Ra2AmNbO6 [I4/m] | ML-r²SCAN | mean electron effective mass: 3.1 electron masses
Ir3Tl3Se4O2 [Cc] | ML-r²SCAN+rVV10 | mean electron effective mass: 0.61 electron masses
C24H30N4NiBa2 [I4] | ML-r²SCAN+rVV10 | mean electron effective mass: 7.3 electron masses
La2HPO2 [Imm2] | ML-r²SCAN | mean electron effective mass: 0.73 electron masses
Al2MgF8 [C2/c] | ML-r²SCAN+rVV10 | mean electron effective mass: 0.58 electron masses
CuGeBiS [R3m] | ML-HSE06+SOC | mean electron effective mass: 0.213 electron masses
NpCrRa2S6 [C2/m] | ML-r²SCAN | mean electron effective mass: 3.2 electron masses
NiCa5O6 [C2/m] | ML-r²SCAN+U | mean electron effective mass: 8.1 electron masses
KSn3As3 [Pnma] | ML-r²SCAN+rVV10 | mean electron effective mass: 0.31 electron masses
InZr2SiN5 [Pbcn] | ML-r²SCAN | mean electron effective mass: 0.96 electron masses
TiCuLa2O6 [P2_1/c] | ML-r²SCAN | mean electron effective mass: 3.0 electron masses
KAu5S3 [P-62c] | ML-r²SCAN | mean electron effective mass: 0.42 electron masses
NiBS2BrF6 [P2_1/m] | ML-r²SCAN+rVV10 | mean electron effective mass: 7.7 electron masses
Tl2TeI2Cl4 [I4/m] | ML-r²SCAN+rVV10 | mean electron effective mass: 0.62 electron masses
NpAcAu2Se4 [P2/m] | ML-r²SCAN+rVV10 | mean electron effective mass: 1.00 electron masses
BeZn2O3 [Cmc2_1] | ML-r²SCAN | mean electron effective mass: 0.34 electron masses
Li3ZrF7 [Cm] | ML-r²SCAN+rVV10 | mean electron effective mass: 13.2 electron masses
TaZr2YO8 [P2/c] | ML-r²SCAN | mean electron effective mass: 3.0 electron masses
LaCuMg2Se4 [Cmcm] | ML-r²SCAN | mean electron effective mass: 0.62 electron masses
Ti2Se4O13 [P-1] | ML-r²SCAN+rVV10 | mean electron effective mass: 4.4 electron masses
Hg3GeO2Br6 [Cmmm] | ML-r²SCAN+rVV10 | mean electron effective mass: 0.33 electron masses
Rb2SOF4 [Cmcm] | ML-r²SCAN | mean electron effective mass: 3.1 electron masses
AlSiTe3 [P-31m] | ML-HSE06 with spin-orbit coupling where it matters, over all directions | mean electron effective mass: 0.35 electron masses
Fr6Cs2Hf3ZrF24 [Fm-3m] | ML-r²SCAN+rVV10 | mean electron effective mass: 0.53 electron masses
Ca2CrBi2Se8 [P-1] | ML-r²SCAN+U | mean electron effective mass: 1.17 electron masses
Hf2CaSrF12 [R-3] | ML-r²SCAN+U | mean electron effective mass: 3.5 electron masses
LuInO3 [P6_3/mmc], carriers: electrons | ML-HSE06 with spin-orbit coupling where it matters, over all directions | mean electron effective mass: 0.33 electron masses
GaGeF5 [Immm] | ML-r²SCAN | mean electron effective mass: 0.73 electron masses
V2Pb2O7 [R-3m] | ML-r²SCAN | mean electron effective mass: 3.4 electron masses
AgGdO3 [Pbcm] | ML-r²SCAN+U | mean electron effective mass: 2.8 electron masses
VLi6O5F [I-4m2] | ML-r²SCAN+U | mean electron effective mass: 6.3 electron masses
Ca2Ge3O8 [Pccn] | ML-r²SCAN | mean electron effective mass: 0.40 electron masses